Estimated by a model fitted to DFT

Pa(110)/ZrMo2(111) interface / ML-estimated r2SCAN+rVV10 / work of separation: 5.09 J/m2
NiAs(10-10)/Bi2Ru2O7(110) interface / ML-estimated r2SCAN+rVV10 / work of separation: 1.51 J/m2